According to ML-r2SCAN, orthorhombic Al4 Hf1 Zn1 (Cmmm, orthorhombic) has an opaque-surface solar absorptance α$_{sol}$ of 33.8 %.

According to ML-r2SCAN, TiRhIrCu (Pmmm) has an opaque-surface solar absorptance α$_{sol}$ of 37.8 %.

At the ML-r2SCAN level, SmPt4Al (F-43m) shows an opaque-surface solar absorptance α$_{sol}$ of 41.4 %.

According to ML-r2SCAN, orthorhombic Al3 Cu2 Sc3 (Cmcm, orthorhombic) has an opaque-surface solar absorptance α$_{sol}$ of 41.2 %.

At the ML-r2SCAN level, tetragonal Co16 Ge3 Nb6 Sr6 (P4$_{2}$/mnm, tetragonal) shows an opaque-surface solar absorptance α$_{sol}$ of 45.9 %.

At the ML-r2SCAN level, cubic Mn5 S8 Sn1 (F$\bar{4}$3m, cubic) shows an opaque-surface solar absorptance α$_{sol}$ of 66.6 %.

According to ML-r2SCAN, orthorhombic Ca10 Ge12 Si18 W5 (C222, orthorhombic) has an opaque-surface solar absorptance α$_{sol}$ of 51.5 %.

According to ML-r2SCAN, cubic Co1 Ir2 Lu3 Sb12 (Fm$\bar{3}$m, cubic) has an opaque-surface solar absorptance α$_{sol}$ of 43.9 %.

At the ML-r2SCAN level, orthorhombic Ag1 Nb2 Ta8 (Pnnm, orthorhombic) shows an opaque-surface solar absorptance α$_{sol}$ of 33.8 %.

At the ML-r²SCAN+rVV10 level, orthorhombic Pd3 Sr2 Zn3 (Immm, orthorhombic) shows an opaque-surface solar absorptance α$_{sol}$ of 36.1 %.

According to ML-r2SCAN, tetragonal Bi8 Hf4 Pt3 (P$\bar{4}$m2, tetragonal) has an opaque-surface solar absorptance α$_{sol}$ of 39.8 %.

According to ML-r2SCAN, orthorhombic In1 Ni3 Si2 (Cmmm, orthorhombic) has an opaque-surface solar absorptance α$_{sol}$ of 39.9 %.

At the ML-r2SCAN level, cubic Ag1 Cr1 Cu1 (Fm$\bar{3}$m, cubic) shows an opaque-surface solar absorptance α$_{sol}$ of 37.0 %.

According to ML-r2SCAN, tetragonal Ag1 Cu2 Pt9 (P4/mmm, tetragonal) has an opaque-surface solar absorptance α$_{sol}$ of 23.2 %.

At the ML-r2SCAN level, Sc3Ti3Mn5V12Fe5 (I-4m2) shows an opaque-surface solar absorptance α$_{sol}$ of 41.0 %.

At the ML-r2SCAN level, orthorhombic Ba6 Ge5 N2 (Pmmn, orthorhombic) shows an opaque-surface solar absorptance α$_{sol}$ of 64.7 %.

At the ML-r²SCAN+rVV10 level, monoclinic Ta2 Te6 V1 (C2/m, monoclinic) shows an opaque-surface solar absorptance α$_{sol}$ of 59.5 %.

At the ML-r2SCAN level, cubic Al2 Fe2 Sc1 Si2 Ta1 (F$\bar{4}$3m, cubic) shows an opaque-surface solar absorptance α$_{sol}$ of 47.0 %.

According to ML-r2SCAN, LaSmZnIn12 (Fm-3m) has an opaque-surface solar absorptance α$_{sol}$ of 19.0 %.

According to ML-r2SCAN, orthorhombic Ag1 Si2 Sr1 (Cmcm, orthorhombic) has an opaque-surface solar absorptance α$_{sol}$ of 49.1 %.

According to ML-r2SCAN, Ba3IrAu (R3) has an opaque-surface solar absorptance α$_{sol}$ of 53.8 %.

At the ML-r2SCAN level, monoclinic Al1 In3 Sr2 Ti6 (C2, monoclinic) shows an opaque-surface solar absorptance α$_{sol}$ of 46.5 %.

At the ML-r2SCAN level, tetragonal Mg1 Pd2 Rh5 (I4/mmm, tetragonal) shows an opaque-surface solar absorptance α$_{sol}$ of 22.0 %.

At the ML-r2SCAN level, tetragonal La1 Pd9 Tl2 (P4/mmm, tetragonal) shows an opaque-surface solar absorptance α$_{sol}$ of 41.2 %.